Surrogate-model predictions

The Ca-on-In substitution as a nearest neighbour of Hf substituting for In in bixbyite In2O3 was studied in ML-HSE06, where its stabilization energy of the pair in Ca_In(0) + Hf_In(+1) → Ca_In–Hf_In(+1) equals 0.25 eV.